Surrogate-model predictions

Task: estimate the estimated DFT-HSE06 result for C on O's site next to Zn on Zr's site in monoclinic ZrO2 (P21/c).
Answer: binding energy (neutral pair from neutral constituents, positive = bound) 5.88 eV

Task: estimate the ML-predicted DFT-HSE06 result for the nickel–chromium complex (Ni_{Si}–Cr_{i}) in Si.
Answer: binding energy (neutral pair from neutral constituents, positive = bound) 1.7 eV

Q: What does surrogate DFT-HSE06 give for the sodium–tungsten complex (NaAl–WAl) in AlN (remark: shallow levels aren't counted)?
A: The (−/2−) defect level above the top of the valence band is 4.9 eV.

Q: What does estimated DFT-HSE06 give for the calcium–cadmium complex (CaHf–CdHf) in monoclinic HfO2 (P2_1/c)?
A: The binding energy (neutral pair from neutral constituents, positive = bound) is 0.89 eV.